Surrogate-model predictions

Calculations on Pm-3m ScAl3(110) on Pnma LaScO3(100) with estimated r²SCAN+rVV10 (remark: this method failed a lab check: work of separation) yield a work of separation W_sep of 1.96 J/m2.
Calculations on the HfN(100)/RbYS2(11-20) interface with estimated r²SCAN+rVV10 (remark: this method failed a lab check: work of separation) yield a work of separation W_sep of 0.84 J/m2.